A fitted model's guesses for real and hypothetical materials (not first-principles results):

compound  space group  system  functional  result
WNi3Bi2  C2/m  -  ML-DFT (r2SCAN)  elastic constant (C13) 42 GPa
Na2PdSe2O7  C2/c  -  ML-r2SCAN + spin-orbit coupling  valence spin splitting coefficient α 0.000 eV Å
NaSiBO4  I-4  -  ML-r2SCAN+U and HSE06  size of hydrostatic d 0.0 pC/N
Nb3SeS3  Cm  -  ML-hybrid DFT (HSE06)  estimated band gap with spin-orbit coupling 0.0 eV
C24H38Ge2  P-1  -  ML-r2SCAN + spin-orbit coupling  valence spin splitting coefficient α 0.000 eV Å
Mg2Sc2AlInAg2O9  C2/c  at T = 300 K  ML-DFT (r2SCAN)  tunnelling percent of conductivity 4
SrCa2MoN4  Pbca  -  ML-DFT (r2SCAN)  mean phonon frequency 334 cm-1
La2MoO6  P212121  -  ML-DFT (r2SCAN)  Debye temperature of the mean phonon frequency 619 K